{"compound": "amorphous SiO2/HfO2 with an oxide layer of 75% Cs and 25% Ra", "method": "ML-r²SCAN", "remark": "a learned potential made the glass; this method failed a lab check; the HfO2 is largely crystalline", "shift in threshold voltage [V]": -2.056}